Estimated by a model fitted to DFT

- La(001) on TiAl-ended Ti3AlC(001) (antiperovskite structure): ML-r2SCAN+rVV10 (remark: this method has passed no lab check, and failed one on pairs that react) W_sep 1.99 J/m²
- cubic CoCr2O4 (100) on monoclinic Ba2ZnO3 (001): ML-r2SCAN+rVV10 W_sep 2.2 J/m²
- hexagonal Mg (0001) on TaN (11-20) [P-62m]: ML-r2SCAN+rVV10 W_sep 2.4 J/m²
- Pm-3m CuAu3(100) on Pm-3m NdHg(111): ML-r2SCAN+rVV10 W_sep 2.5 J/m²
- tetragonal Cu2ZnSnS4 (001) on tetragonal BaMoO4 (001): ML-r2SCAN+rVV10 W_sep 0.82 J/m²
- orthorhombic SrRuO3 (010) on cubic SrMg (100): ML-r2SCAN+rVV10 W_sep 3.84 J/m²
- hexagonal YGa2 (11-20) on rhombohedral RbNdS2 (0001): ML-r2SCAN+rVV10 (remark: this method failed a lab check: work of separation) W_sep 0.48 J/m²
- P4/mmm TiAlN2(110) [rock salt (100)] on Fm-3m CaSe(100): ML-r2SCAN+rVV10 (remark: this method failed a lab check: work of separation) W_sep 0.61 J/m²
- hexagonal Zr (0001) on rhombohedral KPrO2 (0001): ML-r2SCAN+rVV10 (remark: this method failed a lab check: work of separation) W_sep 0.44 J/m²
- rhombohedral NaTmS2 (10-14) on cubic ZnSe (110): ML-r2SCAN+rVV10 W_sep 0.53 J/m²
- orthorhombic NiB (110) on orthorhombic Ru5Si3 (110): ML-r2SCAN+rVV10 W_sep 4.3 J/m²
- cubic LaMg2 (111) on hexagonal CdBr2 (0001) [4H polytype]: ML-r2SCAN+rVV10 (remark: this method failed a lab check: work of separation) W_sep 0.83 J/m²
- Fe(110) on N-ended TaN(10−12) (tungsten carbide structure): ML-r2SCAN+rVV10 (remark: this method has passed no lab check, and failed one on pairs that react) W_sep 3.15 J/m²
- tetragonal YSi2 (103) on orthorhombic V3B4 (001): ML-r2SCAN+rVV10 W_sep 3.58 J/m²
- cubic ErMg (110) on trigonal Co2AlSi2 (11-20): ML-r2SCAN+rVV10 W_sep 3.07 J/m²
- tetragonal Cr5B3 (112) on hexagonal Tb (0001): ML-r2SCAN+rVV10 W_sep 4.09 J/m²
- monoclinic V2O5 (001) on orthorhombic CaPtO3 (010): ML-r2SCAN+rVV10 W_sep 1.84 J/m²
- tetragonal KInTe2 (110) on rhombohedral CdCN2 (11-20): ML-r2SCAN+rVV10 W_sep 0.82 J/m²
- hexagonal Sm (0001) on hexagonal Ba4Ta2O9 (0001): ML-r2SCAN+rVV10 (remark: this method failed a lab check: work of separation) W_sep 0.73 J/m²
- cubic RuSi (100) on rhombohedral AgScO2 (01-12): ML-r2SCAN+rVV10 W_sep 1.71 J/m²
- tetragonal Nb4O5 (100) on orthorhombic Ru5Si3 (010): ML-r2SCAN+rVV10 W_sep 3.79 J/m²
- cubic Xe (100) on tetragonal InGaSb2 (100) [zincblende (110)]: ML-r2SCAN+rVV10 W_sep 0.17 J/m²
- BaO-terminated cubic perovskite-type BaZrO3 (001)–Ca (111) interface: ML-r2SCAN+rVV10 (remark: this method failed a lab check: a work of adhesion's change between two substrates) W_sep 0.85 J/m²
- tetragonal CdSiAs2 (110) on orthorhombic GeS (100): ML-r2SCAN+rVV10 W_sep 0.3 J/m²
- tetragonal Ir3Si (110) on hexagonal NiSb (10-10): ML-r2SCAN+rVV10 W_sep 3.12 J/m²
- ζ-Fe2N-type V2C (111)–K (110) interface: ML-r2SCAN+rVV10 (remark: this method has passed no lab check, and failed one on pairs that react) W_sep 0.96 J/m²
- orthorhombic IrGe (001) on tetragonal BaTiO3 (100): ML-r2SCAN+rVV10 (remark: this method failed a lab check: work of separation) W_sep 1.22 J/m²
- cubic PtSn2 (111) on hexagonal Zr5Al3C (10-11): ML-r2SCAN+rVV10 W_sep 2.45 J/m²
- orthorhombic Pd3B (001) on tetragonal TiAl3 (112): ML-r2SCAN+rVV10 W_sep 3.56 J/m²
- P63/mmc Zn(0001) on P4/mcc NbTe4(110): ML-r2SCAN+rVV10 W_sep 0.54 J/m²
- hexagonal Sc2O2S (0001) on orthorhombic CaPtO3 (001): ML-r2SCAN+rVV10 W_sep 1.05 J/m²
- tetragonal Sr4P2O (001) on orthorhombic PdS2 (001): ML-r2SCAN+rVV10 W_sep 0.73 J/m²